Calculated results with some random noise added

Crystal	Symmetry	Case	Theory	Remark	Association energy (energy cost of separating the pair) for Fermi level at the host's own trapped hole's level [eV]
monoclinic hafnium dioxide	P2₁/c	N-Si pair (Nᵢ–Si_Hf)	approximate HSE06	N_i can rearrange into a lower defect	2.93